- CsFeS$_2$ [#15], at 300 K: ML-r²SCAN+rVV10 isotopically pure lattice thermal conductivity 2.05 W/(m K)